Estimated by a model fitted to DFT

{"formula": "Al2O3", "sg": "C2/m", "case": "As migration by the vacancy mechanism, θ-phase, on O's site, paired with a vacancy of O, charge -1", "xc": "surrogate r2SCAN", "migration barrier [eV]": 4.14}
{"formula": "zinc blende ZnS", "case": "diffusion of Zn-site Ta via Zn vacancies, charge state +1", "xc": "surrogate r2SCAN", "migration barrier [eV]": 1.69}
{"formula": "3C-SiC", "case": "diffusion of Si-site La via Si vacancies, charge state 0", "xc": "ML-estimated r2SCAN", "migration barrier [eV]": 5.39}
{"formula": "zircon-type ZrSiO4", "case": "interstitial Lu (Lu_{i}) diffusion, charge state +1", "xc": "ML-predicted r2SCAN", "migration barrier [eV]": 0.42}
{"formula": "ZnSe", "case": "interstitial Ti (Ti_{i}) diffusion, charge state +1", "xc": "ML-predicted HSE06", "migration barrier [eV]": 1.04}
{"formula": "garnet Y3Al5O12", "case": "interstitial Ta (Ta_{i}) diffusion, charge state +5", "xc": "surrogate r2SCAN", "migration barrier [eV]": 1.72}
{"formula": "tetragonal ZrO2", "case": "diffusion of Zr-site B via Zr vacancies, charge state -5", "xc": "ML-predicted r2SCAN", "migration barrier [eV]": 2.29}
{"formula": "AlAs", "case": "interstitial Ru (Ru_{i}) diffusion, charge state +1", "xc": "ML-predicted HSE06", "migration barrier [eV]": 1.03}
{"formula": "β-Ga2O3", "case": "interstitial Al (Al_{i}) diffusion, charge state +1", "xc": "ML-r2SCAN", "migration barrier [eV]": 1.02}
{"formula": "rhombohedral YOF", "case": "interstitial B (B_{i}) diffusion, charge state +1", "xc": "ML-predicted r2SCAN", "migration barrier [eV]": 0.98}
{"formula": "bulk 2H-MoS2", "case": "interstitial P (P_{i}) diffusion, charge state +5", "xc": "surrogate HSE06", "migration barrier [eV]": 1.77}
{"formula": "rock salt TaC", "case": "diffusion of C-site Re via C vacancies", "xc": "ML-r2SCAN", "migration barrier [eV]": 4.19}